ML-DFT (r2SCAN) gives PdHf<sub>24</sub>Ti<sub>7</sub>O<sub>64</sub> (Cm) an electron effective mass of 13.1 m_e.
ML-DFT (r2SCAN) predicts that Zr<sub>2</sub>Mg<sub>4</sub>SnAl (P-3m1) has a ħω_p of 3.51 eV.
ML-DFT (PBEsol) predicts that CoZnGaSi2 (P3m1) has a formation energy from the elements of -0.17 eV per atom.
ML-r²SCAN+U predicts that the (311) surface of Zr<sub>2</sub>SiO<sub>6</sub> (Pbcn) has an ionization potential of 7.15 eV.
ML-r²SCAN+D3 gives germanium-silicon-selenium-sulfur glass (34 at.% Ge, 10 at.% Si, 15 at.% Se and 41 at.% S) (remark: a learned potential made the glass) a predicted band gap (tail states excluded) of 1.94 eV.
ML-DFT (r2SCAN) predicts that Sr3Pd4Ga4 (I-43m) has a predicted bandgap energy of 0.00 eV.
ML-hybrid DFT (HSE06) gives the (101) surface of AcLiMgO<sub>3</sub> (P2<sub>1</sub>/m) (from the bulk band edges) an ionization potential of 5.24 eV.
ML-DFT (r2SCAN) predicts that the (110) surface of Co<sub>2</sub>TiAl (Fm-3m) has a DFT-r2SCAN NH<sub>3</sub> adsorption energy of -1.14 eV.
ML-DFT (r2SCAN) predicts that Sn<sub>2</sub>Bi (R-3m) has a predicted bandgap energy of 0.00 eV.
ML-r²SCAN+rVV10 with HSE06 band edges gives 1L MoS<sub>2</sub>/Ga(010) (remark: this method failed a lab check) a Schottky barrier to the conduction band of 0.53 eV.
ML-r²SCAN+rVV10 gives 1L SnS/ZrSiS a work of adhesion W<sub>adh</sub> for rigid separation of 0.35 J/m².
ML-r²SCAN+rVV10 predicts that a Rh(001) coating on Ta<sub>2</sub>O<sub>5</sub>(110) (remark: this method failed a lab check) has an interfacial work of separation of 1.50 J/m².